Surrogate-model predictions

Calculations on the Al_Hf-I_O pair in monoclinic HfO2 [P21/c] with ML-predicted HSE06 yield a binding energy of the complex formed via Al_Hf(-1) + I_O(+1) → Al_Hf–I_O(0) of 2.04 eV.
Calculations on a single Cr interstitial immediately neighbouring the Se-on-N substitution in wurtzite GaN with ML-HSE06 (remark: shallow levels aren't counted) yield a +2/+1 transition level relative to the CBM (downward) of 1.09 eV.
With ML-r2SCAN, we obtain for vacancy-assisted Te on P sites (with V_P) in charge state +4 in zinc-blende InP a migration barrier of 2.1 eV.
With ML-HSE06, we obtain for an extra, interstitial nitrogen atom next to an oxygen atom at an interstitial site in monoclinic ZrO2 a binding energy of the -4 complex of -0.42 eV.
With estimated HSE06, we obtain for Hf on B's site next to Re on B's site in cubic BAs [F-43m] (remark: shallow levels aren't counted) a transition level above valence band (+1/0) of 1.74 eV.
With surrogate HSE06, we obtain for Al on Ge's site next to interstitial Fe in alpha-Ge (remark: shallow levels aren't counted) a transition level above valence band (+1/0) of 0.04 eV.
With ML-predicted HSE06, we obtain for a Si atom at an interstitial site beside substitutional N on the Si sublattice in diamond cubic Si [Fd-3m] a binding energy of the neutral pair of 3.06 eV.
With ML-HSE06, we obtain for the nearest-neighbour pair of the Al monovacancy and one Lu atom in place of a host Al atom in wurtzite AlN a binding energy of the pair in charge state -1 of 0.52 eV.
Calculations on the 1NN complex of one Al atom in place of a host In atom with one As atom in place of a host Ga atom in crystalline InGaZnO4, with Ga and Zn ordered in rows with ML-predicted HSE06 (remark: shallow levels aren't counted) yield a transition level above valence band (+2/0) of 2.7 eV.
With estimated r2SCAN, we obtain for vacancy-mediated Li_Ir (V_Ir partner) in Ir (fcc) a migration energy of 1.96 eV.
Calculations on a silicon atom occupying an aluminum site paired with a beryllium atom at an interstitial site in α-Al2O3 with ML-estimated HSE06 yield a binding energy when E_F lies at the conduction band's bottom of 2.13 eV.
Calculations on the Mn_Ga-Zr_Ga pair in β-Ga2O3 with surrogate HSE06 yield a binding energy for E_F pinned at the conduction band's bottom of 0.51 eV.
With surrogate HSE06, we obtain for the Al_Si-Na_Si pair in alpha-quartz SiO2 [P3221] (remark: shallow levels aren't counted) an energy of the +2/+1 transition above the valence band top of 0.2 eV.
Calculations on the Mg_Si-Ti_Hf complex in HfSiO4 [I41/amd] with ML-HSE06 (remark: shallow levels aren't counted) yield a position of the -1/-2 level above the VBM of 1.59 eV.
Calculations on the nearest-neighbour pair of a single P atom replacing O and a vacancy on the Ti sublattice in anatase TiO2 [I41/amd] with ML-HSE06 (remark: shallow levels aren't counted) yield a transition level for +1/-1 relative to the VBM of 3.25 eV.
Calculations on the first-neighbour pair formed by N occupying one B site and Mn occupying one B site in h-BN [P63/mmc] with estimated HSE06 yield a complex binding energy with E_F at mid-gap of 1.67 eV.